Estimated by a model fitted to DFT

Within ML-predicted r2SCAN+rVV10, lead bromide (100) (Pnma) covered by beryllium fluoride (10-11) (P3₁21) is found to have a W_sep of 0.34 J m-2. potassium bismuthide (0001) (P6₃/mmc) covered by lead iodide (0001) (P6₃mc) [4H polytype] was studied in ML-predicted r2SCAN+rVV10, where its W_sep equals 0.25 J m-2. Within ML-predicted r2SCAN+rVV10, niobium(100) (Im-3m) covered by palladium silicide (0001) (P-62m) is found to have a W_sep of 4.28 J m-2. Ca(001) on Nb2O5(100) (B-type pentoxide structure) was studied in ML-predicted r2SCAN+rVV10 (remark: this method failed a lab check: a work of adhesion's change between two substrates), where its W_sep equals 2.65 J m-2. Within ML-predicted r2SCAN+rVV10, chromium nitride (100) (Fm-3m) covered by copper antimony disulfide (001) (Pnma) is found to have a W_sep of 0.88 J m-2. Within ML-predicted r2SCAN+rVV10, LaPd₃(110) (Pm-3m) covered by Pt₂B(0001) (P6₃/mmc) is found to have a W_sep of 3.38 J m-2. yttrium scandate (001) (Pnma) covered by lanthanum oxide (110) (Ia-3) was studied in ML-predicted r2SCAN+rVV10, where its W_sep equals 1.69 J m-2. VRh₃(110) (Pm-3m) covered by copper(110) (Fm-3m) was studied in ML-predicted r2SCAN+rVV10, where its W_sep equals 3.96 J m-2. ruthenium aluminide (100) (Pm-3m) covered by Cu₃Al(021) (Pmmn) was studied in ML-predicted r2SCAN+rVV10, where its W_sep equals 4.27 J m-2. Within ML-predicted r2SCAN+rVV10, strontium yttrium oxide (100) (Pnma) covered by sodium yttrium sulfide (0001) (R-3m) is found to have a W_sep of 0.83 J m-2. beryllium oxide (10-10) (P6₃mc) covered by indium monoselenide (0001) (P6₃/mmc) was studied in ML-predicted r2SCAN+rVV10, where its W_sep equals 0.29 J m-2. Within ML-predicted r2SCAN+rVV10, titanium carbide (100) (Fm-3m) covered by dimolybdenum boride (001) (I4/mcm) is found to have a W_sep of 4.11 J m-2. Within ML-predicted r2SCAN+rVV10, YCu₅(10-10) (P6/mmm) covered by MnGa(001) (P4/mmm) is found to have a W_sep of 3.09 J m-2. Within ML-predicted r2SCAN+rVV10, gallium nitride (110) (F-43m) covered by gallium(001) (Cmce) (remark: this method failed a lab check: work of separation) is found to have a W_sep of 1.81 J m-2. Within ML-predicted r2SCAN+rVV10, yttrium disilicide (11-20) (P6/mmm) covered by tungsten(110) (Pm-3n) is found to have a W_sep of 3.73 J m-2. Ga(010) on IrSi(011) (MnP structure) was studied in ML-predicted r2SCAN+rVV10 (remark: this method has passed no lab check, and failed one on pairs that react), where its W_sep equals 2.42 J m-2. SrHg(110) (Pm-3m) covered by hafnium disilicide (021) (Cmcm) was studied in ML-predicted r2SCAN+rVV10, where its W_sep equals 1.77 J m-2. Within ML-predicted r2SCAN+rVV10, Hf₅Te₄(100) (I4/m) covered by LiGa(110) (Fd-3m) is found to have a W_sep of 0.7 J m-2. Within ML-predicted r2SCAN+rVV10, hafnium dihydride (112) (I4/mmm) covered by V₃B₂(201) (P4/mbm) is found to have a W_sep of 3.47 J m-2. Hf₅Ge₃(10-10) (P6₃/mcm) covered by MgAu(100) (Pm-3m) was studied in ML-predicted r2SCAN+rVV10, where its W_sep equals 3.2 J m-2. I4/mcm W2B(101) on Fm-3m Al(100) was studied in ML-predicted r2SCAN+rVV10, where its W_sep equals 4.3 J m-2. actinium dihydride (111) (Fm-3m) covered by Cu₂SnTe₃(101) (Imm2) was studied in ML-predicted r2SCAN+rVV10, where its W_sep equals 1.4 J m-2. Within ML-predicted r2SCAN+rVV10, Fd-3m Bi2Ru2O7(100) on Cmce Bi2TeO6(010) (remark: this method failed a lab check: work of separation) is found to have a W_sep of 1.42 J m-2. Within ML-predicted r2SCAN+rVV10, strontium oxide (100) (Fm-3m) covered by IrGe(011) (Pnma) (remark: this method failed a lab check: work of separation) is found to have a W_sep of 1.35 J m-2.